Rough figures, taken from calculations and perturbed at random.

Based on approximate DFT-HSE06, the charge-state transition level (4−/3−) under the CBM for the complex formed by W on the Hf site and La on the Zr site in HfZrO$_4$ (#7, atomically ordered alloy) (remark: some electrons of La_Zr–W_Hf(-4) may be the host's own) is estimated at 0.31 eV.
System: the complex formed by C on the N site and C on the N site in wurtzite AlN; functional: approximate DFT-HSE06; charge-state transition level (−/0) under the CBM: about 4.2 eV.
Turning to C on N's site next to Hf on Si's site in beta-Si3N4 (P63/m), the approximate DFT-HSE06 charge-state transition level (−/0) under the CBM amounts to about 3.93 eV.
Approximate DFT-HSE06 | the complex formed by a Na interstitial defect and Hf on the Si site in α-quartz SiO$_2$ (remark: the host may rearrange around Hf_Si–Na_i(-1)) | charge-state transition level (−/+) under the CBM | about 1.21 eV
Entry for Mg on Zn's site next to W on In's site in InGaZnO4 (P2/m, an ordered alloy): approximate DFT-HSE06 charge-state transition level (+/2+) under the CBM = about 0.30 eV.
Evaluating the charge-state transition level (2−/0) under the CBM for the complex formed by a F interstitial defect and a F interstitial defect in diamond-cubic Ge (#227) with approximate DFT-HSE06 gives -0.45 eV.
Q: What is the approximate DFT-HSE06 charge-state transition level (−/0) under the CBM for the complex formed by O on the C site and B on the C site in 4H-SiC (#186)? A: about 0.6 eV.
For the charge-state transition level (2−/−) under the CBM of an oxygen divacancy in α-Al$_2$O$_3$, approximate DFT-HSE06 yields 0.30 eV.
Note on the complex formed by an O vacancy defect and Li on the Ga site in beta-Ga$_2$O$_3$ (#12): charge-state transition level (0/+) under the CBM with approximate DFT-HSE06 is about 3.2 eV.
The approximate DFT-HSE06 charge-state transition level (−/0) under the CBM for Be on Ga's site next to Li on Ga's site in beta-Ga2O3 (C2/m) is about 2.85 eV.
Q: What is the approximate DFT-HSE06 charge-state transition level (2−/0) under the CBM for Al on Zn's site next to Cl on Te's site in ZnTe (F-43m) (remark: the host may rearrange around Al_Zn–Cl_Te(0); Al_Zn–Cl_Te(-2) can rearrange into a lower defect; the host may rearrange around Al_Zn–Cl_Te(-2); Al_Zn–Cl_Te can rearrange into a lower defect)? A: about 0.32 eV.
The approximate DFT-HSE06 value of the charge-state transition level (+/2+) under the CBM for the complex formed by an O vacancy defect and La on the Zr site in monoclinic ZrO$_2$ is about 5.3 eV.
If approximate DFT-HSE06 is used for Hf on Zr's site next to Si on Zr's site in monoclinic ZrO2 (P21/c), the resulting charge-state transition level (0/+) under the CBM is 4.6 eV.
